Predictions of a model fitted to DFT for possibly hypothetical materials

When tetragonal B2AsN (I-42d) (300 K) is calculated with ML-r2SCAN, the heat-capacity-weighted anharmonic linewidth (% of frequency) is 0.21.